# Values estimated by a neural network for materials that may not exist

Calculations on ScTi₂O₆ (P321) with ML-r2SCAN yield a total solar absorptance of an opaque surface of 82.1 %.

With ML-r²SCAN+rVV10, we obtain for Nb2NiSe6 (C2/m) a total solar absorptance of an opaque surface of 61.9 %.